# Machine-learning estimates for real and hypothetical materials

formula	symmetry	case	functional	remark	result
Sr2Pd2Au15	R-3m	-	ML-r2SCAN	-	plasma frequency 4.8 eV
In0.375Al0.3125Ga0.3125Sb/In0.4375Ga0.5625Sb on GaSb(001)	-	-	ML-HSE06+SOC	this method failed a lab check	electron barrier from the first layer into the second -0.3 eV
Cs2RbK6P3	No. 59	-	ML-r2SCAN	-	hole mass 2.9 m_e
MgZnCd2S4	I-42m	-	ML-GW (G0W0 from HSE06)	-	predicted band gap 3.6 eV
amorphous Al53Mg36Si8Ti3 oxide	-	-	ML-r2SCAN	a learned potential made the glass	formation energy -3.0 eV/atom
BiTe(PO4)3	No. 161	-	ML-r2SCAN	without LO-TO splitting	highest zone-center phonon frequency 1251 cm-1
Nd3RuO6	No. 148	-	ML-HSE06	4f levels left out	predicted band gap 2.1 eV
amorphous SiO2-Sc2O3-TiO2 (molar ratio 70.2:17:12.9)	-	-	ML-HSE06	a learned potential made the glass	predicted gap with tail states 4.8 eV
Si39BC39Sb	Amm2	-	ML-r2SCAN	-	bulk modulus 222 GPa
CdZn4Se4S	Imm2	(100) surface, from the bulk band edges	ML-r²SCAN+rVV10	-	ionization energy 6.0 eV
LaScGe3 (11-20) surface	No. 194	-	ML-PBEsol	-	work function 4.1 eV
SrThAs2S8	No. 135	-	ML-r²SCAN+rVV10	without LO-TO splitting	highest zone-center phonon frequency 461 cm-1